ML-HSE06 with spin-orbit coupling where it matters, over all directions predicts that Sr13Al6Si6O34 in Cccm has a conduction-band effective mass of 0.50 m0. ML-r²SCAN+rVV10 predicts that InSn2SbTe5 in Cmc21 has a conduction-band effective mass of 0.29 m0.